Surrogate-model predictions

ML-estimated r2SCAN+rVV10 run on cubic CuI(100)/tetragonal Cu₂HgSiTe₄(001) interface finished: ideal work of separation = 0.79 J/m2
ML-estimated r2SCAN+rVV10 run on I41/amd YSi2(001) on P4/nmm AgLaOS(001) (remark: this method failed a lab check: work of separation) finished: ideal work of separation = 1.98 J/m2
ML-estimated r2SCAN+rVV10 run on R-3m Pt3Te4(0001) on Im-3m V(100) finished: ideal work of separation = 2.17 J/m2
ML-estimated r2SCAN+rVV10 run on anti-ThCr2Si2-type Gd₂BiO₂(001)/cubic Ir₃Ge₇(100) interface finished: ideal work of separation = 2.69 J/m2
ML-estimated r2SCAN+rVV10 run on cubic TmAu(110)/fcc Co(111) interface finished: ideal work of separation = 3.28 J/m2
ML-estimated r2SCAN+rVV10 run on hexagonal Zr₃Al₃C₅(0001)/orthorhombic BaSi₂O₅(100) interface (remark: this method failed a lab check: work of separation) finished: ideal work of separation = 0.55 J/m2
ML-estimated r2SCAN+rVV10 run on cubic Sc₃InN(110)/tetragonal CdSnAs₂(110) interface (remark: this method failed a lab check: work of separation) finished: ideal work of separation = 2.29 J/m2
ML-estimated r2SCAN+rVV10 run on Pm-3m Ni3Ge(100) on P4/mbm Hf3Si2(100) finished: ideal work of separation = 5.24 J/m2
ML-estimated r2SCAN+rVV10 run on cubic Si(110)/orthorhombic Gd₃NbO₇(100) interface finished: ideal work of separation = 1.51 J/m2
ML-estimated r2SCAN+rVV10 run on hcp Er(0001)/tetragonal Zr₂Ni(101) interface finished: ideal work of separation = 2.88 J/m2
ML-estimated r2SCAN+rVV10 run on trigonal CaCd₂Sb₂(011̄1)/cubic C(111) interface finished: ideal work of separation = 2.23 J/m2
ML-estimated r2SCAN+rVV10 run on trigonal Sc₂C(0001)/hexagonal BN(0001) interface (remark: this method failed a lab check: work of separation) finished: ideal work of separation = 0.69 J/m2
ML-estimated r2SCAN+rVV10 run on Im-3m Ta(110) on P63/mmc Zr2InN(10-10) finished: ideal work of separation = 2.1 J/m2
ML-estimated r2SCAN+rVV10 run on hexagonal Hf₂S(101̄2)/fcc Cu(100) interface finished: ideal work of separation = 3.45 J/m2
ML-estimated r2SCAN+rVV10 run on Sb(0001) on a MgO(110) substrate (remark: this method failed a lab check: a work of adhesion's change between two substrates) finished: ideal work of separation = 0.54 J/m2
ML-estimated r2SCAN+rVV10 run on orthorhombic Ti₃B₄(001)/hexagonal GaN(101̄0) interface (remark: this method failed a lab check: work of separation) finished: ideal work of separation = 2.56 J/m2
ML-estimated r2SCAN+rVV10 run on CsCl-type SmRh(100)/MAX-phase Zr₂InN(0001) interface finished: ideal work of separation = 4.44 J/m2
ML-estimated r2SCAN+rVV10 run on tetragonal Mo₂B(001)/tetragonal Cu₂ZnSnSe₄(100) interface (remark: this method failed a lab check: work of separation) finished: ideal work of separation = 2.95 J/m2
ML-estimated r2SCAN+rVV10 run on tetragonal MgF₂(100)/trigonal BaSb₂O₆(112̄0) interface finished: ideal work of separation = 0.85 J/m2
ML-estimated r2SCAN+rVV10 run on hexagonal BN(0001)/rock-salt LiI(100) interface finished: ideal work of separation = 0.24 J/m2
ML-estimated r2SCAN+rVV10 run on orthorhombic Ni₃B(010)/cubic BaZrO₃(100) interface (remark: this method failed a lab check: work of separation) finished: ideal work of separation = 2.29 J/m2
ML-estimated r2SCAN+rVV10 run on P4/nmm ZrS(001) on R-3c GaF3(01-12) (remark: this method failed a lab check: work of separation) finished: ideal work of separation = 0.98 J/m2
ML-estimated r2SCAN+rVV10 run on R-3m Y2C(0001) on R-3m BaSiF6(11-20) (remark: this method failed a lab check: work of separation) finished: ideal work of separation = 0.68 J/m2
ML-estimated r2SCAN+rVV10 run on Ga(010) on an O-terminated PdCoO₂(0001) substrate (remark: this method has passed no lab check, and failed one on pairs that react) finished: ideal work of separation = 3.21 J/m2
ML-estimated r2SCAN+rVV10 run on antifluorite Rh₂P(111)/cubic Ir(110) interface finished: ideal work of separation = 3.79 J/m2
ML-estimated r2SCAN+rVV10 run on α-CdP₂(100)/perovskite YScO₃(100) interface finished: ideal work of separation = 0.89 J/m2
ML-estimated r2SCAN+rVV10 run on cubic AuZn(100)/rhombohedral RbSmS₂(101̄4) interface (remark: this method failed a lab check: work of separation) finished: ideal work of separation = 1.07 J/m2
ML-estimated r2SCAN+rVV10 run on P4/mbm Nb3B2(100) on F-43m ZrCoBi(110) (remark: this method failed a lab check: work of separation) finished: ideal work of separation = 3.57 J/m2
ML-estimated r2SCAN+rVV10 run on fcc Au(110)/hexagonal V₂AlC(0001) interface finished: ideal work of separation = 3.55 J/m2
ML-estimated r2SCAN+rVV10 run on tetragonal BaZrN₂(001)/monoclinic As₂Se₃(010) interface finished: ideal work of separation = 0.58 J/m2
ML-estimated r2SCAN+rVV10 run on hexagonal TiB₂(0001)/CsCl-type NdZn(111) interface finished: ideal work of separation = 4.45 J/m2
ML-estimated r2SCAN+rVV10 run on NaTl-type LiGa(110)/chalcopyrite AgGaTe₂(101) interface (remark: this method failed a lab check: work of separation) finished: ideal work of separation = 1.11 J/m2